Within ML-r2SCAN, Ca2InRuO6 [P21/c, No. 14] is found to have a CB1–CB2 separation within the CBM spin channel of 0.07 eV.

Within ML-r2SCAN+rVV10 shifted to the HSE06 gap, KBiP2Se7 [P21/c, No. 14] is found to have a photon energy hν at the 10 per micron onset of direct absorption of 2.77 eV.

Within ML-r2SCAN+rVV10 shifted to the HSE06 gap, C14H13I3O4S [P-1, No. 2] is found to have an estimated energy difference ΔE (absorption onset minus band gap) of 0.074 eV.

Within ML-r2SCAN, Ta4Nb3Co [P4/mmm] is found to have an ε_2 at 1 eV excluding the intraband (Drude) term of 40.2.

AlSi2C2N [Cmc21] was studied in ML-r2SCAN, where its E_b (electron polaron) equals 65 meV.

Cs2CrF6 [Fm-3m, No. 225] was studied in ML-r2SCAN+U, where its slope of E_g versus pressure equals -29 meV/GPa.

Within ML-r2SCAN+rVV10, LaGeP2 [P4/mbm, No. 127] is found to have a net magnetic moment μ of 0.000 μ_B/atom.

Within ML-r2SCAN, CaNi3Zn2 [C2/m, No. 12] is found to have a mass per unit volume of 6.54 g/cm3.